Surrogate-model predictions

| crystal | method | separation work [J m⁻²] |
|---|---|---|
| silver subfluoride (10-10) (P-3m1)/TaNi2 (001) (I4/mmm) junction | ML-predicted r²SCAN+rVV10 | 2.59 |